# Neural-network predictions for materials that may not exist

In<sub>0.25</sub>Al<sub>0.125</sub>Ga<sub>0.625</sub>N/In<sub>0.25</sub>Al<sub>0.1875</sub>Ga<sub>0.5625</sub>N, (0001) orientation, at the in-plane lattice constant of Cd<sub>0.1875</sub>Zn<sub>0.8125</sub>O by ML-HSE06+SOC (remark: this method failed a lab check) -> valence band offset E<sub>v</sub>(In<sub>0.25</sub>Al<sub>0.125</sub>Ga<sub>0.625</sub>N) − E<sub>v</sub>(In<sub>0.25</sub>Al<sub>0.1875</sub>Ga<sub>0.5625</sub>N) 0.0 eV
monoclinic MnAu<sub>6</sub>Sn intermetallic [#12] by ML-r2SCAN meta-GGA -> estimated band gap 0.0 eV
Zr3TiRe3N9 [P3m1], neutral N vacancy, N-rich by ML-r2SCAN meta-GGA -> formation energy 0.8 eV
CsCr3O8 [Pnma] by ML-HSE06 hybrid DFT -> clamped-ion dielectric permittivity ε(∞) 3.6
BaIr2Al2 [I4/mmm] by ML-r2SCAN meta-GGA -> intraband plasma frequency 3.2 eV
rhombohedral PtCu<sub>6</sub> intermetallic [#166], (10-17) facet by an ML model of the study of adsorption in HSE06+D4 (starting from r2SCAN's structures) -> HSE06+D4 adsorption energy of hydrogen -0.6 eV
orthorhombic niobium vanadium germanide Nb<sub>5</sub>VGe<sub>5</sub> [#23] by ML-r2SCAN meta-GGA -> bulk elastic modulus 175 GPa
Pd<sub>3</sub>Zr in contact with HfSiO<sub>4</sub> by ML-r2SCAN meta-GGA (remark: a learned potential made the glass; this method failed a lab check) -> gate electrode EWF 4.4 eV
orthorhombic rhodium iron selenide RhFeSe [#74], (103) facet by ML-r2SCAN meta-GGA -> E<sub>vac</sub> − E<sub>F</sub> 4.6 eV
Lu2Mg2O5 [Cmcm], (132) surface, from the bulk band edges by ML-HSE06 hybrid DFT -> ionisation energy 6.1 eV
Al3SbTe6 [P-31c], Al vacancy by ML-r2SCAN with HSE06 band edges (remark: further charges may be stable) -> (0/−1) level relative to the valence band maximum 0.4 eV
Bi<sub>3</sub>Co in contact with SiO<sub>2</sub> by ML-r2SCAN meta-GGA (remark: a learned potential made the glass) -> work of separation W<sub>sep</sub> without relaxation 0.0 J/m2